Surrogate-model predictions

We ran ML-HSE06 on a nearest-neighbor pair of Sc replacing a Ga atom and C replacing a Ga atom in β-Ga2O3 (remark: shallow levels aren't counted) and found that its E(+2/+1) − E_VBM is 0.5 eV.
We ran estimated HSE06 on the Ga_S-H_i complex in 2H-WS2 (P63/mmc) (remark: shallow levels aren't counted) and found that its (0/-1) level measured from the valence band maximum is 0.96 eV.
We ran estimated HSE06 on interstitial Cr beside a C atom occupying an As site in zinc-blende BAs (remark: shallow levels aren't counted) and found that its (0/-1) level measured from the valence band maximum is 1.81 eV.
We ran surrogate HSE06 on a Be atom at an interstitial site beside N substituting for Si in SiGe, ordered as zinc blende (the real alloy is random) (remark: shallow levels aren't counted) and found that its thermodynamic charge transition level (0/-1) from the valence band is 0.79 eV.
When a nearest-neighbor pair of oxygen on the fluorine site and germanium on the calcium site in fluorite CaF2 is calculated with ML-estimated HSE06 (remark: shallow levels aren't counted), the +2/+1 charge-state transition energy above the VBM is 2.15 eV.
When an extra C atom between lattice sites immediately neighbouring interstitial Ni in diamond cubic Si (Fd-3m) is calculated with ML-estimated HSE06 (remark: shallow levels aren't counted), the transition level for 0/-1 relative to the VBM is 0.98 eV.
When a single Li interstitial next to one Sb atom in place of a host Ga atom in zinc-blende GaAs is calculated with ML-predicted HSE06 (remark: shallow levels aren't counted), the transition level above valence band (+3/+1) is 1.04 eV.
We ran ML-HSE06 on the F_O-In_Hf pair in polar orthorhombic HfO2 (Pca21) (remark: shallow levels aren't counted) and found that its thermodynamic charge transition level (0/-2) from the valence band is 5.4 eV.
We ran ML-HSE06 on the P_N substitutional defect with Na at a site normally held by Ga as its nearest neighbour in wurtzite GaN (remark: shallow levels aren't counted) and found that its transition level above valence band (-1/-2) is 1.87 eV.
We ran ML-estimated HSE06 on the In_Ge substitutional defect immediately neighbouring Ti at a site normally held by Ge in quartz-type GeO2 (remark: shallow levels aren't counted) and found that its transition level for 0/-1 relative to the VBM is 1.53 eV.
When the F_O-La_Zr pair in zircon, ZrSiO4 is calculated with ML-estimated HSE06 (remark: shallow levels aren't counted), the +1/0 thermodynamic level (from VBM) is 0.22 eV.
We ran estimated HSE06 on a complex of Ga at a Sn site and Hf in place of one Sn atom in rutile SnO2 (P42/mnm) (remark: shallow levels aren't counted) and found that its thermodynamic 0/-1 level above the valence band is 0.83 eV.
When the Te_O-Zr_Sc complex in cubic Sc2O3 is calculated with estimated HSE06 (remark: shallow levels aren't counted), the -2/-3 ionization level above the VBM is 5.69 eV.
We ran surrogate hybrid DFT (HSE06) on a vacancy of P next to interstitial vanadium (V, which isn't a vacancy) in zinc-blende InP (F-43m) (remark: shallow levels aren't counted) and found that its (+1/+2) CTL above the VBM is 0.81 eV.
We ran surrogate HSE06 on the first-neighbour pair formed by substitutional Sb on the Si site and a single O interstitial in α-quartz SiO2 (remark: shallow levels aren't counted) and found that its ε(+1/0) referenced to the valence band edge is 2.07 eV.
When the Cl-on-C substitution and the Sb-on-C substitution side by side in 4H-SiC is calculated with surrogate HSE06 (remark: shallow levels aren't counted), the position of the +1/0 level above the VBM is 2.49 eV.
When Cl on Se's site next to F on Se's site in bulk 2H-WSe2 is calculated with ML-predicted HSE06 (remark: shallow levels aren't counted), the transition level above valence band (+1/0) is 0.82 eV.
We ran ML-HSE06 on Y on Ga's site next to interstitial F in InGaZnO4 (P2/m) (an ordered alloy) (remark: shallow levels aren't counted) and found that its ε(0/-1) above the valence band maximum is 0.91 eV.
We ran ML-predicted HSE06 on Li on the B sublattice next to H at an interstitial site in bulk hexagonal BN (remark: shallow levels aren't counted) and found that its transition level above valence band (+1/0) is 0.63 eV.
We ran surrogate HSE06 on Ga on O's site next to interstitial H in orthorhombic Si2N2O (remark: shallow levels aren't counted) and found that its location of ε(-1/-2) above the valence band edge is 4.76 eV.
When the Y_Be substitutional defect in the first coordination shell of S occupying one O site in wurtzite BeO is calculated with ML-HSE06 (remark: shallow levels aren't counted), the thermodynamic charge transition level (+1/-1) from the valence band is 7.69 eV.
We ran surrogate HSE06 on Te replacing a Ge atom paired with a Fe_i interstitial in Ge-I (remark: shallow levels aren't counted) and found that its position of the +2/+1 level above the VBM is 0.64 eV.
When a nearest-neighbor pair of S replacing an O atom and a S_O substitution in bixbyite In2O3 (Ia-3) is calculated with ML-predicted HSE06 (remark: shallow levels aren't counted), the +6/+4 ionization level above the VBM is 0.43 eV.
We ran ML-estimated HSE06 on the O vacancy next to interstitial Cr in rock-salt MgO (remark: shallow levels aren't counted) and found that its location of ε(+3/+2) above the valence band edge is 2.29 eV.
We ran ML-HSE06 on substitutional N on the S sublattice beside Ca in place of one Mo atom in 2H-MoS2 (remark: shallow levels aren't counted) and found that its thermodynamic charge transition level (-1/-2) from the valence band is 0.78 eV.
We ran ML-estimated HSE06 on the Mo_La-Sr_La complex in hexagonal La2O3 (remark: shallow levels aren't counted) and found that its transition level for -3/-4 relative to the VBM is 5.07 eV.
We ran surrogate HSE06 on a Be atom occupying a Si site next to a Zr_Si substitution in beta-Si3N4 (remark: shallow levels aren't counted) and found that its (-1/-2) level measured from the valence band maximum is 1.53 eV.
We ran ML-HSE06 on the nearest-neighbour configuration of the Ni interstitial and Lu on the Ti sublattice in rutile TiO2 (P42/mnm) (remark: shallow levels aren't counted) and found that its location of ε(0/-1) above the valence band edge is 2.78 eV.
When Te occupying one N site and Li occupying one Al site on neighbouring sites in wurtzite AlN (P63mc) is calculated with ML-estimated HSE06 (remark: shallow levels aren't counted), the ε(0/-1) above the valence band maximum is 2.3 eV.
When a nearest-neighbor pair of an iron interstitial and substitutional silicon on the gallium sublattice in zinc-blende GaSb is calculated with surrogate HSE06 (remark: shallow levels aren't counted), the thermodynamic charge transition level (+2/+1) from the valence band is 0.01 eV.
We ran ML-estimated HSE06 on a nearest-neighbor pair of Nb on the Al site and Mo replacing an Al atom in alpha-Al2O3 (R-3c) (remark: shallow levels aren't counted) and found that its 0/-1 thermodynamic level (from VBM) is 6.03 eV.
We ran ML-predicted HSE06 on a single Zn atom replacing O and the Cu_i defect side by side in wurtzite ZnO (remark: shallow levels aren't counted) and found that its ε(+5/+3) above the valence band maximum is 0.52 eV.